1. MgMoN₂ (0001)/HfSe₃ (001): ML-r2SCAN+rVV10 (remark: this method failed a lab check) work of separation (WoS) 1.49 J/m2
2. t-ZrO₂ (101)/WAl₂ (110) (I4/mmm): ML-r2SCAN+rVV10 (remark: this method failed a lab check) work of separation (WoS) 1.88 J/m2
3. Pm-3m CsPbBr3(100) on Fm-3m LuN(100): ML-r2SCAN+rVV10 (remark: this method failed a lab check) work of separation (WoS) 0.61 J/m2
4. Si (111)/Si (111), fit 3: ML-r2SCAN+rVV10 (remark: this method failed a lab check) work of separation (WoS) 3.02 J/m2
5. RbH (100)/Bi₂MgO₆ (110): ML-r2SCAN+rVV10 (remark: this method failed a lab check) work of separation (WoS) 1.41 J/m2
6. Fm-3m NaCl(100) on C2/c GdNbO4(110): ML-r2SCAN+rVV10 (remark: this method failed a lab check) work of separation (WoS) 0.64 J/m2
7. Pm-3m TmTl(110) on F-43m GaP(110): ML-r2SCAN+rVV10 (remark: this method failed a lab check) work of separation (WoS) 1.77 J/m2
8. BaB₂O₄ (112̄0)/Tl₂BeF₄ (001): ML-r2SCAN+rVV10 (remark: this method failed a lab check) work of separation (WoS) 0.76 J/m2
9. Fm-3m ErAs(100) on Pm-3m CuAu3(100): ML-r2SCAN+rVV10 (remark: this method failed a lab check) work of separation (WoS) 2.00 J/m2
10. AuSn (101̄1)/Y₂SiO₅ (101̄): ML-r2SCAN+rVV10 (remark: this method failed a lab check) work of separation (WoS) 0.74 J/m2
11. hexagonal GaN (112̄0)/BiGaO₃ (001): ML-r2SCAN+rVV10 (remark: this method failed a lab check) work of separation (WoS) 2.05 J/m2
12. Ti₃B₄ (001)/InSe (0001) (P6₃/mmc): ML-r2SCAN+rVV10 (remark: this method failed a lab check) work of separation (WoS) 1.69 J/m2
13. F-43m BAs(110) on Pna21 MgGeN2(100): ML-r2SCAN+rVV10 (remark: this method failed a lab check) work of separation (WoS) 1.87 J/m2
14. Fm-3m K2PtCl6(111) on Pm-3m BaZrO3(100), fit 3: ML-r2SCAN+rVV10 (remark: this method failed a lab check) work of separation (WoS) 0.43 J/m2
15. NaO (101̄0)/CaF₂ (111), fit 3: ML-r2SCAN+rVV10 (remark: this method failed a lab check) work of separation (WoS) 0.82 J/m2
16. TaSi₂ (0001)/MgPd (111): ML-r2SCAN+rVV10 (remark: this method failed a lab check) work of separation (WoS) 3.17 J/m2
17. Cs₂Se₃ (110)/ScAlN₂ (100) [wurtzite (11-20)]: ML-r2SCAN+rVV10 (remark: this method failed a lab check) work of separation (WoS) 0.59 J/m2
18. PtSb (101̄0)/K₂S (111): ML-r2SCAN+rVV10 (remark: this method failed a lab check) work of separation (WoS) 0.39 J/m2
19. CoSi₂ (110)/Y₂C₃ (110), fit 2: ML-r2SCAN+rVV10 (remark: this method failed a lab check) work of separation (WoS) 2.65 J/m2
20. P63/mmc Mg(0001) on Pna21 BeSiN2(100): ML-r2SCAN+rVV10 (remark: this method failed a lab check) work of separation (WoS) 1.88 J/m2
21. Ta₂AlC (0001)/SrB₂O₄ (100) (Pnma): ML-r2SCAN+rVV10 (remark: this method failed a lab check) work of separation (WoS) 0.91 J/m2
22. Ta₂C (011̄1)/zinc-blende BN (100): ML-r2SCAN+rVV10 (remark: this method failed a lab check) work of separation (WoS) 3.74 J/m2
23. La₄Ti₃O₁₂ (0001)/VO₂ (100) (P4₂/mnm): ML-r2SCAN+rVV10 (remark: this method failed a lab check) work of separation (WoS) 0.52 J/m2
24. Pnma CaTiO3(001) on Pnnm FeP2(010): ML-r2SCAN+rVV10 (remark: this method failed a lab check) work of separation (WoS) 1.21 J/m2